README: all listed values are machine-learned estimates of what the stated method would give and should not be cited as calculations or measurements. Some random noise has been added.

Our ML-predicted r2SCAN estimate of the segregation energy (dopant energy at the best interface site minus that inside the semiconductor) for the HfNi2Si2 (relaxed from COD 1539240)/Si(001) interface with interstitial Ti (remark: an idealized interface) is -2.8 eV.
As for the interface between In(101) and Al-ended LiAlO2(101) (γ-LiAlO2 structure) containing Cl at a coverage of 1.22 ML (remark: this method failed a lab check: a work of adhesion's change between two substrates), the relaxed work of separation (impurity left on the energetically preferred surface) with ML-predicted r2SCAN+rVV10 comes out at 1.2 J/m².
The value we adopt for the ML-predicted r2SCAN energy of segregation (dopant at the optimal interface site minus dopant in the semiconductor) of As on the Si sublattice at the interface between amorphous SiO2 and Si(001) (remark: an idealized interface; a learned potential made the glass) is -0.3 eV.
Applied to Li at an interstitial site added to a single Ge3V defect in silicon (remark: all defects neutral), ML-predicted HSE06 gives the stepwise interstitial binding energy as about 1.8 eV.
The pair binding energy (energy of the isolated neutral defects minus that of the neutral pair) obtained with ML-predicted HSE06 for Cd occupying one In site directly beside the P monovacancy in InP is 1.6 eV.
Our ML-predicted HSE06 estimate of the neutral complex binding energy for Si (Fd-3m) with interstitial O sitting right next to a single Cr interstitial is 0.3 eV.
With ML-predicted HSE06, the defect-pair binding energy (all species neutral, positive for attraction) for the nearest-neighbour pair of Au at a site normally held by Ga and a single Li atom replacing Ga in Ga2O3 is 1.43 eV.
Estimated relaxed separation work (lower of the values for leaving the impurity on the film or on the substrate) for corundum-type In2O3(11-20) coated with Co(0001), with a sheet density of 3.6e14 Al atoms per cm² at the boundary (remark: not checked against measurements) (ML-predicted r2SCAN): 1.7 J/m2.
Q: What is the ML-predicted HSE06 total neutral-cluster binding energy for the vacancy-centred NSi2V cluster in germanium? A: about 1.72 eV.
ML-predicted r2SCAN | an interstitial Ta atom at the interface between TiGe2 and Ge(111) (remark: an idealized interface) | segregation energy (final minus initial energy as the dopant leaves the semiconductor interior for the best interface site) | -3.2 eV
For a system consisting of As occupying one P site as a nearest neighbour of O at an interstitial site in GaP (remark: all defects neutral), the ML-predicted HSE06 binding energy is about 0.3 eV.
We consider Sb occupying one Si site sitting between the TiRh3 film and the Si(001) surface (remark: an idealized interface), for which the ML-predicted r2SCAN bulk-to-interface transfer energy (dopant energy at the best interface site minus that in the semiconductor) is -1.14 eV.
The ML-predicted HSE06 value of the pair dissociation energy (energy needed to split the neutral pair into isolated neutral defects) for the 1NN complex of an interstitial Cl atom with one Pd atom in place of a host Zn atom in ZnS (F-43m) is 3.7 eV.
With the ML-predicted HSE06 functional, the pair binding strength (energy by which the neutral pair lies below its separate neutral constituents) for the nearest-neighbour configuration of substitutional Sr on the Sn site and an extra Na atom between lattice sites in SnO works out to 0.88 eV.
The ML-predicted HSE06 functional places the neutral binding energy (referenced to the two isolated neutral defects, positive if pairing is favoured) for P substituting for Si adjacent to Sr on a host lattice site in silicon at 1.96 eV.
